This document contains no calculations or measurements, only machine-learned estimates of what each named method would give. Some random noise has been added.

The predicted trapping energy (energy released when the neutral cluster binds one more neutral interstitial) for elemental silicon containing the Co interstitial attached to the dopant-decorated vacancy P2V, using ML-estimated DFT-HSE06, is 3.7 eV.
The short answer is that the ML-estimated DFT-HSE06 binding energy (positive if they attract) (between neutral defects) for a pair made of substitutional Au on the Si site and substitutional Be on the Si site in zinc blende Si0.5Ge0.5 (long-range-ordered alloy) is 0.6 eV.
[ML-estimated DFT-HSE06] The binding energy (positive if they attract) (between neutral defects) for vanadium on Si's site next to Zn on Si's site in diamond cubic Si (Fd-3m) is 1.5 eV.
For the interstitial binding energy (relative to the existing neutral cluster and a distant neutral interstitial, positive if bound) of a dopant-vacancy complex of composition Mg2V in diamond cubic Si with a single Ni interstitial attached, ML-estimated DFT-HSE06 yields about 1.6 eV.
The table lists the ML-estimated DFT-HSE06 binding energy E_b (neutral pair from neutral constituents, energy cost of separating the pair) for chromium in an interstitial position neighboring vanadium in an interstitial position in diamond-cubic Ge (Fd-3m, No. 227) as about 1.87 eV.
For the binding energy (positive if they attract) (between neutral defects) of the Li_Ge–Ptᵢ pair in diamond-cubic germanium, ML-estimated DFT-HSE06 yields about 3.4 eV.
Using ML-estimated DFT-HSE06, we find that the neutral-interstitial binding energy for the defect in diamond cubic Si (Fd-3m) made by adding an interstitial O atom to a dopant-vacancy complex of composition N4V is -1.29 eV.
